Ga7LaRh5 [#44] / ML-DFT (r2SCAN) / estimated electronic band gap: 0.00 eV